Estimated by a model fitted to DFT

skutterudite CoSb3(110) on antifluorite Mg2Si(110); estimated r²SCAN+rVV10; work of separation (WoS): 1.65 J m⁻²
Pm-3m ThRh3(110) on I4/mmm TiH2(101); estimated r²SCAN+rVV10; work of separation (WoS): 3.51 J m⁻²
orthorhombic Sb2S3(100) on cubic GaP(100); estimated r²SCAN+rVV10; work of separation (WoS): 0.47 J m⁻²
B2 TiRe(100) on hexagonal SrPd5(0001); estimated r²SCAN+rVV10; work of separation (WoS): 4.66 J m⁻²
monoclinic CuAl(11-2) on tetragonal Mo3B2(201); estimated r²SCAN+rVV10; work of separation (WoS): 4.09 J m⁻²
orthorhombic VB(010) on trigonal BaZnO2(01-12); estimated r²SCAN+rVV10 (remark: this method failed a lab check: work of separation); work of separation (WoS): 2.39 J m⁻²
hexagonal Ti2AlC(0001) on orthorhombic Pt2Ge3(100); estimated r²SCAN+rVV10; work of separation (WoS): 4.16 J m⁻²
tetragonal Nb5Se4(110) on tetragonal MnF2(110); estimated r²SCAN+rVV10 (remark: this method failed a lab check: work of separation); work of separation (WoS): 1.03 J m⁻²
L12 HfIr3(111) on α-BiTaO4(010); estimated r²SCAN+rVV10 (remark: this method failed a lab check: work of separation); work of separation (WoS): 1.51 J m⁻²
cubic LaCd(110) on rhombohedral Sb(0001); estimated r²SCAN+rVV10; work of separation (WoS): 1.21 J m⁻²
I4/mcm CuAl2(110) on I4mm Pb2ZrTiO6(110) [perovskite (100)]; estimated r²SCAN+rVV10 (remark: this method failed a lab check: work of separation); work of separation (WoS): 1.55 J m⁻²
B2 TiTc(111) on hexagonal TaB2(10-11); estimated r²SCAN+rVV10; work of separation (WoS): 4.05 J m⁻²
fcc Ni(100) on orthorhombic Cu3Sn(100); estimated r²SCAN+rVV10; work of separation (WoS): 3.67 J m⁻²
Rh(001) on YPO4(100) (zircon structure); estimated r²SCAN+rVV10 (remark: this method failed a lab check: a work of adhesion's change between two substrates); interfacial cleavage energy: 1 J m⁻²
cubic CsPbF3(100) on α-AlAsO4(10-12); estimated r²SCAN+rVV10; work of separation (WoS): 1.2 J m⁻²
α-V2C(010) on trigonal CaSb2O6(11-20); estimated r²SCAN+rVV10 (remark: this method failed a lab check: work of separation); work of separation (WoS): 4.73 J m⁻²